{"compound": "Al0.625In0.375As–Ga0.375Al0.625As heterointerface on a (110) Ge substrate", "method": "ML-HSE06 with spin–orbit coupling", "remark": "this method failed a lab check", "electron barrier from the first layer into the second [eV]": 0.18}